Surrogate-model predictions

- monoclinic ZrO2, complex of an interstitial N atom and an interstitial Ni atom (N_{i}–Ni_{i}): ML-DFT-HSE06 (remark: shallow levels aren't counted) charge-state transition level (+2/+1) referenced to the VBM 2.04 eV
- HfO2 (Pca21), As on O's site next to Li on Hf's site: ML-DFT-HSE06 binding energy of the complex (positive means attraction) for neutral defects 6 eV
- c-In2O3, complex of a substitutional Mo impurity at the In site and an interstitial Be atom (Mo_{In}–Be_{i}): estimated DFT-HSE06 binding energy of the complex (positive means attraction) for (Mo_{In}–Be_{i})[+4] formed from Mo_{In}[+2] + Be_{i}[+2] -1.42 eV
- wurtzite ZnO, complex of a substitutional S impurity at the O site and an interstitial vanadium atom: ML-DFT-HSE06 binding energy of the complex (positive means attraction) for neutral defects 0.1 eV
- molybdenite (MoS2) (P63/mmc, no. 194), complex of a substitutional Nb impurity at the Mo site and a vacant Mo site (Nb_{Mo}–Va_{Mo}): estimated DFT-HSE06 binding energy of the complex (positive means attraction) for (Nb_{Mo}–Va_{Mo})[−2] formed from Nb_{Mo}[−1] + Va_{Mo}[−1] -0.25 eV
- alpha-GaN, complex of a substitutional B impurity at the Ga site and a substitutional B impurity at the Ga site (B_{Ga}–B_{Ga}): ML-DFT-HSE06 binding energy of the complex (positive means attraction) for neutral defects -0.05 eV
- beta-Si3N4, complex of a substitutional Ga impurity at the Si site and an interstitial C atom (Ga_{Si}–C_{i}): estimated DFT-HSE06 binding energy of the complex (positive means attraction) for neutral defects 2.59 eV
- 4H-SiC, complex of a substitutional Cr impurity at the C site and a substitutional F impurity at the C site (Cr_{C}–F_{C}): surrogate DFT-HSE06 (remark: shallow levels aren't counted) charge-state transition level (+5/+3) referenced to the VBM 0.07 eV
- TaN (P-6m2), Li migration by the vacancy mechanism, WC-type, on Ta's site, paired with a vacancy of Ta: ML-DFT-r2SCAN migration barrier 2.91 eV
- InGaZnO4 (P2/m, no. 10), complex of a substitutional Hf impurity at the In site and a substitutional Y impurity at the Zn site (Hf_{In}–Y_{Zn}), ordered alloy: ML-DFT-HSE06 binding energy of the complex (positive means attraction) for neutral defects -0.09 eV
- θ-Al2O3 (C2/m, no. 12), complex of a substitutional Be impurity at the Al site and an interstitial N atom (Be_{Al}–N_{i}): surrogate DFT-HSE06 (remark: shallow levels aren't counted) charge-state transition level (−1/−2) referenced to the VBM 3.92 eV
- ZnSe (F-43m, no. 216), migration of the Si_{Zn}–Va_{Zn} pair, zinc-blende, net charge 0: surrogate DFT-r2SCAN migration barrier 1.9 eV
- alpha-SnO (P4/nmm, no. 129), complex of a substitutional In impurity at the Sn site and a substitutional Y impurity at the Sn site (In_{Sn}–Y_{Sn}): ML-DFT-HSE06 binding energy of the complex (positive means attraction) for (In_{Sn}–Y_{Sn})[0] formed from In_{Sn}[−1] + Y_{Sn}[+1] 0.24 eV
- B1 MgO, complex of a substitutional Lu impurity at the Mg site and a substitutional S impurity at the O site (Lu_{Mg}–S_{O}): surrogate DFT-HSE06 (remark: shallow levels aren't counted) charge-state transition level (+3/+2) referenced to the VBM 0.15 eV
- wurtzite AlN (P63mc), Nb on Al's site next to Ni on Al's site: estimated DFT-HSE06 (remark: shallow levels aren't counted) charge-state transition level (−1/−2) referenced to the VBM 4.94 eV
- alpha-quartz SiO2 (P3221), Be on Si's site next to S on O's site: ML-predicted DFT-HSE06 (remark: shallow levels aren't counted) charge-state transition level (+2/+1) referenced to the VBM 1.48 eV
- diamond-cubic Ge (Fd-3m, no. 227), complex of substitutional In and substitutional Si (In_{Ge}–Si_{Ge}): surrogate DFT-HSE06 binding energy of the complex (positive means attraction) for (In_{Ge}–Si_{Ge})[−1] formed from In_{Ge}[−1] + Si_{Ge}[0] 0 eV
- diamond cubic Si (Fd-3m), Sn on Si's site next to interstitial Mn: ML-estimated DFT-HSE06 binding energy of the complex (positive means attraction) for (Sn_{Si}–Mn_{i})[0] formed from Sn_{Si}[0] + Mn_{i}[0] 0.1 eV
- HfZrO4 (Pc, no. 7), complex of a substitutional Na impurity at the Zr site and a substitutional Re impurity at the Zr site (Na_{Zr}–Re_{Zr}), ordered alloy: surrogate DFT-HSE06 (remark: shallow levels aren't counted) charge-state transition level (−2/−3) under the CBM 1.48 eV
- ZnS (F-43m, no. 216), migration of the Se_{S}–Va_{S} pair, zinc-blende, net charge 0: ML-estimated DFT-HSE06 migration barrier 2.8 eV
- LaAlO3 (R-3c, no. 167), diffusion of interstitial In, rhombohedral, singly positive: surrogate DFT-r2SCAN migration barrier 1.09 eV
- alpha-quartz GeO2, complex of a substitutional Be impurity at the Ge site and a substitutional Hf impurity at the Ge site (Be_{Ge}–Hf_{Ge}): ML-DFT-HSE06 (remark: shallow levels aren't counted) charge-state transition level (−1/−2) referenced to the VBM 3.05 eV
- GaP (F-43m, no. 216), diffusion of interstitial vanadium, zinc-blende, singly positive: ML-predicted DFT-HSE06 migration barrier 1.06 eV
- hexagonal La2O3, complex of a substitutional Ni impurity at the La site and a substitutional Sr impurity at the La site (Ni_{La}–Sr_{La}): ML-DFT-HSE06 binding energy of the complex (positive means attraction) for (Ni_{La}–Sr_{La})[−3] formed from Ni_{La}[−2] + Sr_{La}[−1] -0.07 eV